Surrogate-model predictions

We ran estimated HSE06 on a complex of a C_O substitution and a F_i interstitial in hexagonal La2O3 and found that its energy lowering upon pairing, C_O(+4) + F_i(-1) → C_O–F_i(+3) is 1.69 eV.
When a single Nb atom replacing Hf and a single N atom replacing O on neighbouring sites in o-HfO2 in Pca21 is calculated with ML-predicted HSE06, the fixed-charge binding energy (q = +4) is -0.15 eV.
When Re on the Ga sublattice and Hf occupying one Ga site side by side in cubic GaSb is calculated with ML-predicted HSE06, the complex binding energy for total charge 0 is 0.35 eV.
We ran ML-estimated HSE06 on the Sr_Zr-O_i complex in monoclinic ZrO2 (remark: shallow levels aren't counted) and found that its +1/0 thermodynamic level (from VBM) is 0.82 eV.
When silicon in place of one carbon atom beside a B_C substitution in cubic diamond (C) is calculated with ML-HSE06, the binding energy of the pair in charge state -1 is -1.37 eV.
We ran estimated HSE06 on In occupying one Y site and substitutional Zn on the Y site on neighbouring sites in bixbyite Y2O3 (remark: shallow levels aren't counted) and found that its thermodynamic +1/0 level above the valence band is 0.94 eV.
We ran estimated HSE06 on Ge on Si's site next to H on C's site in 4H-SiC (remark: shallow levels aren't counted) and found that its energy of the +1/0 transition above the valence band top is 0.8 eV.
We ran surrogate HSE06 on a Ga atom at an interstitial site paired with an extra, interstitial Li atom in wurtzite GaN (remark: shallow levels aren't counted) and found that its ε(+2/0) referenced to the valence band edge is 2.95 eV.
When substitutional Ag on the Si sublattice paired with an As_Si substitution in silicon is calculated with ML-predicted HSE06, the binding energy (attraction positive) for Ag_Si(0) + As_Si(+1) → Ag_Si–As_Si(+1) is 0.59 eV.
We ran ML-estimated HSE06 on Ga at an interstitial site with Y substituting for Ga as its nearest neighbour in beta-Ga2O3 in C2/m and found that its neutral-state association energy is 0.23 eV.
We ran ML-HSE06 on C on P's site next to Fe on Ga's site in zinc-blende GaP in F-43m and found that its binding energy (positive if they attract) (between neutral defects) is 0.24 eV.
We ran surrogate r2SCAN on Cr_Ge bound to a nearest-neighbour Ge vacancy, q = +2 in germanium and found that its migration barrier is 1.03 eV.
We ran surrogate HSE06 on the Ge_Al-Mn_i complex in alpha-Al2O3 in R-3c and found that its binding energy of the +4 complex is -1.29 eV.
When Sc replacing an In atom next to a V_In vacancy in bixbyite In2O3 is calculated with ML-estimated HSE06, the charge-neutral pair binding energy is 0.28 eV.
When hafnium replacing silicon complexed with vanadium in an interstitial position in β-silicon nitride is calculated with ML-estimated HSE, the binding energy (positive if they attract) (Hf_Si(0) + vanadium_i(+1) → Hf_Si–vanadium_i(+1)) is 0.54 eV.
We ran estimated HSE06 on I occupying one Se site immediately neighbouring Cd at a site normally held by W in 2H-WSe2 (remark: shallow levels aren't counted) and found that its location of ε(+1/0) above the valence band edge is 0.03 eV.
We ran ML-HSE06 on a complex of Sb replacing a Hf atom and a Sb_Hf substitution in Hf0.5Zr0.5O2 in hafnia's polar orthorhombic form, with Hf and Zr in alternate (001) planes (remark: shallow levels aren't counted) and found that its energy of the 0/-2 transition above the valence band top is 4.04 eV.
We ran estimated r2SCAN on the Pd interstitial in charge state +2 in AlN (wurtzite) and found that its migration barrier is 1.53 eV.
We ran surrogate HSE06 on interstitial Ti carrying total charge +3 in InGaAs2 (ordered zinc-blende) and found that its rate-limiting migration barrier is 1.25 eV.
When a nearest-neighbor pair of a V_In vacancy and a Na atom occupying an In site in crystalline InGaZnO4, with Ga and Zn ordered in rows is calculated with ML-predicted HSE06 (remark: shallow levels aren't counted), the distance of the -2/-4 level below the conduction band is 0.9 eV.
We ran surrogate HSE06 on the nearest-neighbour pair of substitutional Lu on the Si site and the Cu interstitial in alpha-quartz SiO2 in P3221 (remark: shallow levels aren't counted) and found that its (+1/0) level measured from the valence band maximum is 2.6 eV.
We ran estimated HSE06 on a single Ca atom replacing Ge and Si on the Ge sublattice on neighbouring sites in rutile GeO2 and found that its association energy for Ca_Ge(-2) + Si_Ge(0) → Ca_Ge–Si_Ge(-2) is 0.14 eV.
We ran estimated HSE06 on C replacing a N atom next to Mg replacing a B atom in bulk hexagonal BN (remark: shallow levels aren't counted) and found that its energy of the -1/-2 transition below the conduction band bottom is 1.33 eV.
When a nearest-neighbor pair of Ga substituting for P and a Cl_P substitution in zinc-blende InP in F-43m is calculated with ML-HSE06, the binding energy (positive if they attract) (between neutral defects) is 1.67 eV.